A fitted model's guesses for materials that may not exist (not simulated directly).

Compound & Space group & Functional & Interband ε$_2$ at 0.5 eV \\
\hline
monoclinic Ba$_8$Li$_3$Y$_3$Al$_2$Si$_4$ & Pm & ML-r²SCAN & 19.2 \\